{"compound": "antiperovskite Ca₃NSb", "method": "ML-r²SCAN", "frequency of the uppermost LO branch as q → 0 [cm-1]": 428}
{"compound": "AuCaGaO₄", "space_group": "C2, No. 5", "method": "ML-r²SCAN", "frequency of the uppermost LO branch as q → 0 [cm-1]": 744}
{"compound": "Na₂O₅V", "space_group": "P-1, No. 2", "method": "ML-r²SCAN", "frequency of the uppermost LO branch as q → 0 [cm-1]": 1216}
{"compound": "Be₂GeO₄", "space_group": "Pnma, No. 62", "method": "ML-r²SCAN", "frequency of the uppermost LO branch as q → 0 [cm-1]": 1039}